crystal  space group  system  theory  remark  result
YSiTe3  P-31m  (0001) surface, from the bulk band edges  ML-r²SCAN+rVV10  -  ionisation energy 5.82 eV
glassy SiTeSe (atomic ratio Si:Te:Se = 27:55:18)  -  -  ML-r²SCAN+rVV10  a learned potential made the glass  E_form -0.07 eV/atom
Ti15Nb13In9Rh3  Ima2  -  ML-r²SCAN  -  E_form -0.23 eV/atom
glassy Mg–Al–Si–Ta–O (27.9 at.% Mg, 9.2 at.% Al, 3.5 at.% Si, 3.1 at.% Ta and 56.3 at.% O)  -  -  ML-r²SCAN  a learned potential made the glass  E_form -2.93 eV/atom